Formula	Space group	Case	Method	Remark	Result
C19H15N3O3	P-1	-	ML-HSE	-	predicted band gap 3.02 eV
strontium molybdate	P21/c	-	ML-r2SCAN+U and HSE06	-	electronic permittivity 3.17
InI3Cl6(100)	C2/c	-	ML-r2SCAN+rVV10	-	ionization energy 6.90 eV
BaCaMnS3	Cmcm	-	ML-HSE	-	predicted band gap 2.82 eV
LiBi2TeSe4	R-3m	(01-15) surface	ML-r2SCAN+rVV10	-	surface energy 0.30 J/m2
amorphous 68.8MgO·23.7SiO2·7.5Al2O3	-	-	ML-HSE	a learned potential made the glass	predicted gap with tail states 4.93 eV
SrLaCuGaO5	Cm	-	ML-r²SCAN	-	shear modulus 57 GPa
cubic Na2Se(111) on a SiC(100) (F-43m) substrate	-	-	ML-r2SCAN+rVV10 with HSE06 band edges	-	valence offset (film less substrate) -1.11 eV